{"formula": "CrFeRuAl", "sg": "F-43m", "xc": "ML-r²SCAN", "optical dielectric constant (imaginary part, 633 nm)": 31.5}
{"formula": "Rh2PtSe4", "sg": "Imma, No. 74", "xc": "ML-r²SCAN", "solar absorptivity of the opaque material [%]": 48.0}
{"formula": "ordered In0.75Al0.25P", "sg": "I-42m, No. 121", "case": "point defect Va(In) (q = 0), In-rich regime", "xc": "ML-r²SCAN", "net magnetic moment change Δμ [μB]": 2.24}
{"formula": "P42/mnm MoO2(100) on Fm-3m Pd(100)", "xc": "ML-r2SCAN+rVV10", "contact potential difference [eV]": 1.08}